Machine-learning estimates for known or invented materials (not calculations).

ML-DFT-r2SCAN predicts that the Ca–Al exchange defect in AgAl5CaPt in Imm2 (charge: 0) has a formation energy of a close antisite pair of 2.04 eV.
ML-DFT-r2SCAN gives the neutral O vacancy in ordered La3In0.875Al0.125O6 in Cm (O-rich) a formation energy of 3.49 eV.
ML-r2SCAN+rVV10 with HSE06 band edges predicts that 1L-InSe in contact with PtTe (remark: this method failed a lab check) has an n-type SBH of 0.69 eV.
an ML model of a dielectric-dependent hybrid with spin–orbit coupling predicts that the barium titanate/PbSn0.75Ti0.25O3 heterojunction grown on KTaO3(001) (remark: this method failed a lab check) has a conduction band offset (PbSn0.75Ti0.25O3 relative to BaTiO3) of 0.63 eV.
ML-DFT-r2SCAN gives BaLa2P6 in P-3m1 a predicted electronic band gap of 0.00 eV.
ML-DFT-r2SCAN predicts that PbNi on amorphous ZrO2 with 4.5 O/nm² between them (remark: a learned potential made the glass) has a work of adhesion Wad for rigid separation of 1.79 J/m^2.
ML-r2SCAN+rVV10 gives amorphous B73As27 oxide (remark: a learned potential made the glass) an elastic modulus (E) of 33.1 GPa.
ML-r2SCAN+rVV10 predicts that BaLaSe3Sr in C2/m has a predicted electronic band gap of 0.00 eV.